Surrogate-model predictions

{"compound": "Co2AlSi2 (11-20) [P-3m1] grown on CoPt (001) [P4/mmm]", "method": "ML-predicted r²SCAN+rVV10", "W_sep [J m⁻²]": 4.2}